CGa2 in P21/m by ML-r²SCAN => imaginary part of the interband dielectric function at 1 eV 8.3
NaLuS2(0001) (R-3m) on Sm2O2S(0001) (P-3m1) by ML-r2SCAN+rVV10 => interfacial dipole -1.07 eV
KTe3V in C2/c by ML-r2SCAN shifted to the HSE06 gap => photon energy at which the direct absorption coefficient reaches 1 μm⁻¹ 0.77 eV
AuRhRuSc in Pmmm by ML-r²SCAN => imaginary part of the interband dielectric function at 0.5 eV 59